These calculated values have been blurred a little, so none is exact.

For the 1L-Bi2Se3/Cd(0001) interface (remark: this method failed a lab check: a barrier's change between two contacts, against spectra), the approximate r2SCAN+rVV10 with HSE06 band edges electron injection barrier is -0.65 eV.
Q: What is the approximate r2SCAN with HSE06 band edges electron injection barrier for the ScZn/ZnO(000-1) metal-semiconductor junction (remark: this method failed its lab check)? A: about 0.02 eV.
In the case of the 1L-MoSe2/PtTe2 interface (remark: this method failed a lab check: a barrier's change between two contacts, against spectra), the electron injection barrier from approximate r2SCAN+rVV10 with HSE06 band edges is 0.82 eV.
Within approximate r2SCAN with HSE06 band edges, the electron injection barrier for the ScAg4/3C-SiC(110) metal-semiconductor junction (remark: this method failed its lab check) comes to about 0.31 eV.
In the approximate r2SCAN+rVV10 with HSE06 band edges description of Cr(110) bonded to anatase-structured TiO2(101), the electron injection barrier is about -0.42 eV.
